Estimates for ideal, clean interfaces

compound	method	remark	W_sep [J/m^2]
AuSn4(001) deposited on Sr2Ru3O10(100)	ML-r²SCAN+rVV10	-	1.35
MoN(11-20) deposited on CdP2(100)	ML-r²SCAN+rVV10	this method failed a lab check: work of separation	2.08
ZrPtGe(100) deposited on Au(111)	ML-r²SCAN+rVV10	-	3.28
LaBi(100) deposited on CaSe(100)	ML-r²SCAN+rVV10	this method failed a lab check: work of separation	0.4
ThTe(100) deposited on CoSi(100)	ML-r²SCAN+rVV10	-	3.79
Cu3Ge(001) deposited on SiGe(110)	ML-r²SCAN+rVV10	this method failed a lab check: work of separation	1.97
TiRe(110) deposited on AlP(110)	ML-r²SCAN+rVV10	this method failed a lab check: work of separation	3.3
HfSi2(010) deposited on Ag2O3(010)	ML-r²SCAN+rVV10	this method failed a lab check: work of separation	9.98
Ti2O(10-10) deposited on RuAl(100)	ML-r²SCAN+rVV10	-	6.82
Pnma Ni2Si(001) on R-3m SnSb2Te4(0001)	ML-r²SCAN+rVV10	this method failed a lab check: work of separation	1.14
P4/mmm FeNi(001) on Pm-3m LaZn(100)	ML-r²SCAN+rVV10	-	3.31
Ni3P(110) deposited on PrMg(110)	ML-r²SCAN+rVV10	-	2.74
Im-3m Na(111) on I41md NbAs(001)	ML-r²SCAN+rVV10	-	1.4
Fm-3m Pd(110) on Pnma SrNbO3(100)	ML-r²SCAN+rVV10	-	3.31
CaAl4O7(100) deposited on Ba3Nb2O8(0001)	ML-r²SCAN+rVV10	-	1.07
Nb4AlC3(0001) deposited on NdMg2(111)	ML-r²SCAN+rVV10	-	2.92